Estimated by a model fitted to DFT

crystal, theory, work of separation [J/m2]
CaH2(001) (Pnma) on top of CaZn2P2(0001) (P-3m1), estimated r2SCAN+rVV10, 0.97